Estimates, from a fitted model

For each compound: ML-estimated a-axis length [Å]; ML-estimated Debye temperature [kelvins]
tetragonal sodium tetrafluorobromate (I4/mcm, #140), 6.12 224
tetragonal Ni2ScGe2 (I4/mmm, #139), 3.88 336
cubic La0.24Nd5.76Mg23C (Fm-3m, #225), 15.1 291
hexagonal Ti0.98Mo0.02B2 (P6/mmm, #191), 3.03 1201
hexagonal AsBC (P63/mmc, #194), 3.24 497
cubic Rb0.63Co0.86V1.37F6 (Fd-3m, #227), 9.6 356
Ba6Tm2Zr4O17 (P63/mmc), 5.79 456